- Ag1 O6 Sb1 Sn3 (space group R$\bar{3}$c, #167): ML-r2SCAN meta-GGA estimated band gap E$_{g}$ 1.72 eV
- Ag4PbP10 (space group R3m): ML-r2SCAN meta-GGA isotope-pure κ$_{ph}$ at T = 300 K, averaged over directions (BTE, r2SCAN) 1.65 W/(m K)
- amorphous La0.8Ba0.2O1.4 on 4H-SiC: ML-r²SCAN with hybrid band edges (remark: a learned potential made the glass; this method failed a lab check) band offset CBM(La$_{0.8}$Ba$_{0.2}$O$_{1.4}$) − CBM(4H-SiC) -0.12 eV
- Na1 S3 Sb1 Zn1 (space group R3m, #160), neutral S vacancy ($\mathrm{V_{S}}$), S-rich: ML-r²SCAN+rVV10 formation energy E$_{f}$ 2.17 eV
- Pt4As (space group I4/m): ML-r2SCAN meta-GGA formation energy per atom -0.07 eV/atom
- Ba2MgGa2P4 (space group C2/m): ML-r²SCAN+rVV10 isotope-pure κ$_{ph}$ at T = 300 K, averaged over directions (BTE, r2SCAN) 1.96 W/(m K)
- Fe1 Nb1 O6 Sr2 (space group P6$_{3}$/mmc, #194), $\mathrm{V_{O}}$ migration, ion charge: -2, path: the easiest: ML-HSE06 on a learned potential's paths diffusion barrier 0.56 eV
- Se impurity in Cu at T = 900 K: ML-r2SCAN meta-GGA free energy of solute segregation to grain boundaries -0.78 eV
- melt-quenched amorphous Ge$_{8}$Te$_{13}$Se$_{79}$: ML-r²SCAN+rVV10 (remark: a learned potential made the glass) mass density ρ$_{m}$ 4.46 g cm⁻³
- melt-quenched amorphous (Bi$_{2}$O$_{3}$)$_{0.429}$(SrO)$_{0.343}$(HfO$_{2}$)$_{0.229}$: ML-r²SCAN with HSE06's shift (remark: a learned potential made the glass; this method failed a lab check) estimated Tauc optical gap 3.23 eV
- Hg1 Mg2 Te3 (space group Cc, #9), substitutional Li impurity at the Mg site ($\mathrm{Li_{Mg}}$), in the growth limit that most favours this defect: ML-r²SCAN+rVV10 with HSE06 band edges (remark: further charges may be stable) formation energy ΔE$_{f}$ with the Fermi level at the center of the bandgap 0.25 eV
- Pt$_{3}$Sn(111)–thortveitite-type Y$_{2}$Si$_{2}$O$_{7}$(111) interface: ML-r²SCAN+rVV10 with HSE06 band edges Schottky barrier Φ$_{n}$ 3.15 eV
- Ge3 Si9 Sr3 Zn1 (space group Immm, #71): ML-r2SCAN meta-GGA formation energy per atom -0.21 eV/atom
- Ag2MnGeS4 (space group I-42m): ML-r²SCAN+rVV10 isotope-pure κ$_{ph}$ at T = 300 K, averaged over directions (BTE, r2SCAN) 0.86 W/(m K)
- Ag5 Cd1 Ce2 Te6 (space group P1, #1), (001) face: ML-r²SCAN+rVV10 ionization potential 4.90 eV
- F-43m CuI(110) on P63/mmc Ti(10-11): ML-r²SCAN+rVV10 (remark: this method failed a lab check) work of separation 2.18 J m⁻²
- Al7 Ga1 O12 (space group R$\bar{3}$, #148), Zn interstitial defect ($\mathrm{Zn_{i}}$): an ML model of the study of a defect (r²SCAN, against HSE06's band edges) (remark: further charges may be stable) ΔE$_{f}$ of the defect at midgap under optimal growth conditions for its formation 5.00 eV
- Ag3BiTe3 (space group C2221): ML-r2SCAN meta-GGA average electron effective mass 0.31 m_e
- Ag2 Mg1 S4 Si1 (space group Pc, #7): ML-HSE06+D3 estimated band gap E$_{g}$ 3.23 eV
- Ca2 O4 Ru1 (space group I4$_{1}$/acd, #142), Ca hopping between interstitial positions, ion charge: 2, path: the easiest: ML-r²SCAN+U on a learned potential's paths diffusion barrier 0.65 eV
- Bi1 Co3 Na3 O8 (space group Pnma, #62): ML-r²SCAN+U average electron effective mass 1.86 m_e
- PdH on top of Si(001), with Be segregation: ML-r²SCAN with HSE06 band edges (remark: this method failed a lab check) Schottky barrier Φ$_{n}$ 0.60 eV
- Ge3 O8 Ti1 (space group P3$_{2}$21, #154): ML-r2SCAN meta-GGA isotope-pure κ$_{ph}$ at T = 300 K, averaged over directions (BTE, r2SCAN) 3.7 W/(m K)
- melt-quenched amorphous In$_{8}$Ga$_{3}$Te$_{89}$: ML-r²SCAN with HSE06's shift (remark: a learned potential made the glass; this method failed a lab check) estimated Tauc optical gap 0.57 eV